## gallium tungsten zinc aluminum oxide glass (W/(Ga+W+Zn+Al) = 0.25, Zn/(Ga+W+Zn+Al) = 0.2, Al/(Ga+W+Zn+Al) = 0.17)
ML-r²SCAN+rVV10 results
remark: a learned potential made the glass
density: 5.28 g/cm³

## K₉La₂Al₄Sb₉ (space group Cm, no. 8)
ML-r²SCAN+rVV10 results
bulk modulus: 24.4 GPa

## TiC(100)/BaZrO₃(100)
ML-r²SCAN+rVV10 results
remark: this method failed a lab check
work of separation: 1.86 J/m²

## CuGaNb(110) slab (space group F4̄3m, no. 216)
ML-r²SCAN results
work function: 4.53 eV

## Rb₇BaCaSb₃Te₇ (space group Immm, no. 71)
ML-r²SCAN+rVV10 results
remark: without LO-TO splitting
highest zone-center phonon frequency: 191 cm-1

## Na₂ScGaSe₄ (space group P6̄c2, no. 188)
ML-DD-RSH-CAM with spin-orbit coupling results
predicted band gap: 2.42 eV

## BaMn₂OTe₂ (space group Pmmn, no. 59), neutral vacancy on the O sublattice (VO), O-rich
ML-r²SCAN+rVV10 results
formation energy: 5.06 eV

## K₂Au₂I₇BrO₂₄ (space group Cm, no. 8)
ML-r²SCAN results
formation energy: -0.35 eV/atom

## Ba₂GeTe₄ (space group Ama2, no. 40)
ML-r²SCAN+rVV10 results
bulk modulus: 24.0 GPa

## HfNi₂Ga contact to 6H-SiC(0001)
ML-r²SCAN with HSE06 band edges results
remark: this method failed a lab check
electron barrier: 0.80 eV

## In₄SnSe₈ (space group R3m, no. 160)
ML-HSE06 results
predicted band gap: 0.41 eV

## YLaO₃ (space group Pnma, no. 62)
ML-r²SCAN results
electronic permittivity: 4.28

## WRh₃ contact to InGaAs₂(001)
ML-r²SCAN results
interface energy: 0.73 J/m²

## interface of In₀.₁₂₅Al₀.₀₆₂₅Ga₀.₈₁₂₅As₀.₁₂₅Sb₀.₈₇₅ with Al₀.₉₃₇₅Ga₀.₀₆₂₅As₀.₁₈₇₅Sb₀.₈₁₂₅ on AlSb(001)
ML-HSE06+SOC results
remark: this method failed a lab check
hole barrier from the first layer into the second: 0.42 eV

## interface of Al₀.₁₈₇₅Ga₀.₈₁₂₅As with In₀.₂₅Al₀.₇₅As on GaAs(001)
ML-HSE06+SOC results
remark: this method failed a lab check
electron barrier from the first layer into the second: 0.04 eV

## amorphous Al67Se33 oxynitride with 12% N
ML-r²SCAN results
remark: a learned potential made the glass
formation energy: -2.46 eV/atom

## Cmcm ZrSi(010) on P41212 TeO2(110)
ML-r²SCAN+rVV10 results
remark: this method failed a lab check
work of separation: 1.99 J/m²

## V3Pt on Ga2AsSb(001)
ML-r²SCAN results
interface energy: 0.98 J/m²

## AlSCl (space group P2₁3, no. 198)
ML-r²SCAN+rVV10 results
mean lattice thermal conductivity with one isotope of each element at 300 K by the Boltzmann equation in r2SCAN: 0.76 W/(m K)

## Ir(111)/BN(0001) (layered boron nitride type)
ML-r²SCAN+rVV10 with HSE06 band edges results
electron barrier: 3.99 eV

## RbSbH4Se2O3 (space group P-1)
ML-r²SCAN, averaged at 300 K, over all directions results
mean hole mass: 4.1 mₑ

## monolayer Bi2Se3 on MoSi2(110)
ML-r²SCAN+rVV10 results
unrelaxed work of separation: 1.21 J/m²

## SrVO₃ contact to AlAs(001)
ML-r²SCAN with HSE06 band edges results
remark: this method failed a lab check
electron barrier: 1.48 eV

## SrCaZnAsP (space group Cm, no. 8)
ML-r²SCAN results
formation energy: -1.17 eV/atom

## NbSbO₅ (space group P1̄, no. 2)
ML-r²SCAN results
predicted band gap: 2.99 eV

## MnNbSe5 (space group P21/m)
ML-r²SCAN results
predicted band gap: 0.00 eV

## bilayer MnLa₂Se₄
ML-r²SCAN+rVV10 results
remark: this method failed a lab check
work of separation: 0.327 J/m²

## Ca₂Rh₄Ga₃Bi (space group P4̄m2, no. 115)
ML-r²SCAN results
plasma frequency: 3.65 eV

## Ti2PTe2 (space group R-3m)
ML-HSE06 results
predicted band gap: 0.00 eV

## K(110)/rhombohedral trifluoride-structured AlF₃(011̄2)
ML-r²SCAN+rVV10 results
remark: this method failed a lab check
work of separation: 0.70 J/m²

## Ca4Pd3Pt (space group P4/mmm)
ML-r²SCAN results
predicted band gap: 0.00 eV

## Ga₇CN₈ (space group Cm, no. 8), neutral vacancy on the N sublattice (VN), N-rich
ML-r²SCAN results
formation energy: 0.62 eV